Machine-learning estimates, not calculations

formula	space group	system	theory	result
aluminum arsenide	-	pair made of vanadium at an interstitial site and vanadium at an interstitial site	ML-estimated HSE	binding energy for (vanadium_i–vanadium_i)[2+] formed from vanadium_i[+] + vanadium_i[+] (> 0 is attractive) 0.37 eV
rhombohedral LAO	R-3c, #167	pair made of a carbon-for-oxygen substitution and a cadmium-for-aluminum substitution	estimated HSE	binding energy for neutral defects (> 0 is attractive) 2.67 eV
4H-silicon carbide	-	pair made of a scandium-for-silicon substitution and a tin-for-carbon substitution	surrogate HSE	binding energy for (Sc_Si–Sn_C)[4+] formed from Sc_Si[0] + Sn_C[2+] + 2 h⁺ (> 0 is attractive) 1.53 eV
α-quartz silica	P3_221, #154	pair made of a strontium-for-silicon substitution and lithium at an interstitial site	estimated HSE	binding energy for (Sr_Si–Li_i)[2+] formed from Sr_Si[+] + Li_i[+] (> 0 is attractive) 0.3 eV
monoclinic HfO2	P21/c	Ta on Hf's site next to interstitial Co	surrogate HSE	binding energy for Fermi level at the host's own trapped hole's level (> 0 is attractive) -0.56 eV
theta-aluminum oxide	-	pair made of a molybdenum-for-aluminum substitution and a tungsten-for-aluminum substitution	ML-HSE	binding energy for (Mo_Al–W_Al)[5+] formed from Mo_Al[2+] + W_Al[3+] (> 0 is attractive) -2.44 eV
bixbyite In2O3	Ia-3	Lu on In's site next to Ni on In's site	ML-HSE	binding energy for neutral defects (> 0 is attractive) 0.09 eV
HfSiO4	I41/amd	C on Si's site next to Si on Hf's site	estimated HSE	binding energy for (C_Si–Si_Hf)[+] formed from C_Si[+] + Si_Hf[0] (> 0 is attractive) 1.11 eV
beta-gallium(III) oxide	C2/m, #12	pair made of a molybdenum-for-gallium substitution and a gallium self-interstitial	ML-predicted HSE	binding energy for Fermi level at the conduction band minimum (> 0 is attractive) 0.8 eV
germanium	-	pair made of substitutional beryllium and substitutional nitrogen	estimated HSE	binding energy for (Be_Ge–N_Ge)[−] formed from Be_Ge[2−] + N_Ge[+] (> 0 is attractive) 1.03 eV
MgO	Fm-3m	N on O's site next to Se on O's site	ML-HSE	binding energy for Fermi level at the conduction band minimum (> 0 is attractive) 0.03 eV
silicon	-	pair made of chlorine at an interstitial site and manganese at an interstitial site	ML-predicted HSE	binding energy for neutral defects (> 0 is attractive) 1.31 eV
zinc-blende InP	F-43m	Nb on In's site next to a vacancy of P	ML-predicted HSE	binding energy for Fermi level at the conduction band minimum (> 0 is attractive) 0.83 eV
cubic Y2O3	Ia-3	Cd on Y's site next to a vacancy of O	ML-HSE	binding energy for (Cd_Y–V_O)[2−] formed from Cd_Y[−] + V_O[−] (> 0 is attractive) 1.13 eV